Compound  Space group  Theory  13 component of the elastic stiffness tensor in Voigt notation [GPa]
Ti4Cd3B6  P4/mmm  ML-DFT-r2SCAN  61
orthorhombic Sc3CsF10  Pmma  ML-DFT-r2SCAN  35
LaAl5Zn3Fe2Ir2  R3m  ML-DFT-r2SCAN  62
ScSnIr10  R-3m  ML-DFT-r2SCAN  180
rhombohedral Rh4Sr3Y  R-3m  ML-DFT-r2SCAN  50
orthorhombic BaCuAsO4F  P212121  ML-DFT-r2SCAN  51
orthorhombic GaAuPd2  Fmmm  ML-DFT-r2SCAN  133
orthorhombic TaSr3As3O  Pnma  ML-r2SCAN+rVV10  30
monoclinic Hf2AuPtLa  Pm  ML-DFT-r2SCAN  83
hexagonal Nb2CoTe4Rh  P-6m2  ML-r2SCAN+rVV10  30
monoclinic Au6Ga3Zr2Ca2Ba8  C2/m  ML-DFT-r2SCAN  20
orthorhombic Cr5LaSi3  Cmcm  ML-DFT-r2SCAN  41
Nd2Dy2MnFeO9  P21/m  ML-r2SCAN+U  120
monoclinic C8H17BrN2  P21  ML-r2SCAN+rVV10  8
orthorhombic Fe6Ba4S13  Iba2  ML-DFT-r2SCAN  28
tetragonal TiGdSi3  I4mm  ML-DFT-r2SCAN  67
monoclinic Tl4Te3  P21/c  ML-r2SCAN+rVV10  17
monoclinic Ru12Dy2P7  Pm  ML-DFT-r2SCAN  170
Ca3SiO5  I4/mcm  ML-r2SCAN+U and HSE06  67
trigonal YTmO2Cl2  P3m1  ML-DFT-r2SCAN  19
tetragonal InCu2YCa2O7  P4/mmm  ML-DFT-r2SCAN  68
monoclinic YAs3S9  Cc  ML-DFT-r2SCAN  9
CaLaPd  P63/mmc  ML-DFT-r2SCAN  25
monoclinic VO3  P21/m  ML-r2SCAN+rVV10  16